Ga2Sb3H3O12 (001) surface (P-4m2), from the bulk band edges | ML-r2SCAN+rVV10 | E_vac − E_VBM 7.8 eV
Sn(SeCAs)F (Pnma), (010) surface, from the bulk band edges | ML-HSE | E_vac − E_VBM 5.0 eV